Estimates for ideal, clean interfaces

compound; theory; remark; ideal work of separation [J/m2]
Pm-3m TbMg(110) on Pm-3m TiIr3(111); estimated r²SCAN+rVV10; -; 3.6
hexagonal Cr2AlC(0001)/rhombohedral CaCO3(0001); estimated r²SCAN+rVV10; this method failed a lab check: work of separation; 1.3
Sc(0001)/NaF(001) (rock salt type); estimated r²SCAN+rVV10; this method failed a lab check: a work of adhesion's change between two substrates; 0.5
hexagonal Al5C3N(0001)/hexagonal CuScO2(10-10); estimated r²SCAN+rVV10; -; 0.9
CuAu(101)/PtSi(011) (MnP type); estimated r²SCAN+rVV10; this method has passed no lab check, and failed one on pairs that react; 2.3
cubic ThRh3(111)/cubic Mg2Ge(111); estimated r²SCAN+rVV10; this method failed a lab check: work of separation; 2.2
cubic Cu3Au(100)/orthorhombic PdSi(101); estimated r²SCAN+rVV10; -; 2.9
cubic BN(100)/rhombohedral GeTe(11-20); estimated r²SCAN+rVV10; -; 1
cubic Mo3Al2C(100)/monoclinic NbAs2(20-1); estimated r²SCAN+rVV10; -; 2.7
orthorhombic Fe3Al2Si4(001)/monoclinic Ir4Si5(001); estimated r²SCAN+rVV10; -; 4
cubic PdAs2(110)/cubic YbHg(110); estimated r²SCAN+rVV10; -; 2.3
rhombohedral Bi(01-12)/hexagonal CuAlO2(11-20); estimated r²SCAN+rVV10; this method failed a lab check: work of separation; 0.5